Estimates for ideal, clean interfaces

| Formula | Functional | Work of separation [J/m²] |
|---|---|---|
| tetragonal Mo5Si3(110)/tetragonal NbP(001) junction | ML-estimated r2SCAN+rVV10 | 4.64 |
| cubic TmAu(100)/tetragonal Ta2B(211) junction | ML-estimated r2SCAN+rVV10 | 3.34 |